formula & theory & remark & work of separation [J/m²] \\
\hline
Os(0001)/LaB6(111) & ML-r2SCAN+rVV10 & this method failed a lab check & 3.05 \\
NiAl(110)/Ta2O5(110) & ML-r2SCAN+rVV10 & this method failed a lab check & 1.03 \\
Y(0001)/WB(112) & ML-r2SCAN+rVV10 & this method failed a lab check & 3.62 \\
Os(0001)/SrMoO4(112) & ML-r2SCAN+rVV10 & this method failed a lab check & 0.94 \\
Bi(0001) on Hf-ended SrHfO3(010) (orthorhombic perovskite structure) & ML-r2SCAN+rVV10 & this method failed a lab check & 0.45 \\
Al(111)/AlF3(10−10) & ML-r2SCAN+rVV10 & this method failed a lab check & 0.20 \\
Na(110) on SiO2(101) (α-cristobalite structure) & ML-r2SCAN+rVV10 & this method failed a lab check & 0.20 \\
Ag(111)/rutile-structured SiO2(100) & ML-r2SCAN+rVV10 & this method failed a lab check & 0.37 \\
Pt(111)/Ta2C(01−11) & ML-r2SCAN+rVV10 & this method failed a lab check & 4.80 \\
TiN(001)/PbO(001) & ML-r2SCAN+rVV10 & this method failed a lab check & 0.41 \\
Sb(0001) on Mg2SiO4(100) (olivine structure) & ML-r2SCAN+rVV10 & this method failed a lab check & 0.37 \\
Sc(0001) on Mo2C(110) (ζ-Fe2N structure) & ML-r2SCAN+rVV10 & this method failed a lab check & 4.24 \\
Nb(110)/tungsten carbide-structured TaN(10−10) & ML-r2SCAN+rVV10 & this method failed a lab check & 3.82 \\
Ti(0001)/Si-terminated Ti3SiC2(0001) & ML-r2SCAN+rVV10 & this method failed a lab check & 4.97 \\
Cd(0001)/KCl(001) & ML-r2SCAN+rVV10 & this method failed a lab check & 0.27 \\
Al(111)/B-terminated ZrB2(0001) & ML-r2SCAN+rVV10 & this method failed a lab check & 3.63 \\
Zn(0001)/ZnGa2O4(001) & ML-r2SCAN+rVV10 & this method failed a lab check & 0.80 \\
Rh(111)/Mo2C(111) & ML-r2SCAN+rVV10 & this method failed a lab check & 4.26 \\
Ca(111)/HfC(110) & ML-r2SCAN+rVV10 & this method failed a lab check & 3.08 \\
Ga(010)/LiNbO3(11−20) & ML-r2SCAN+rVV10 & this method failed a lab check & 0.76 \\
Cu(111) on Ti2N(101) (anti-rutile structure) & ML-r2SCAN+rVV10 & this method failed a lab check & 2.82 \\
Pt(111)/Ta-terminated tungsten carbide-structured TaN(0001) & ML-r2SCAN+rVV10 & this method failed a lab check & 6.30 \\
RuAl(110) on Al2SiO5(001) (andalusite structure) & ML-r2SCAN+rVV10 & this method failed a lab check & 1.04 \\
NiAl(110)/LaInO3(100) & ML-r2SCAN+rVV10 & this method failed a lab check & 1.80 \\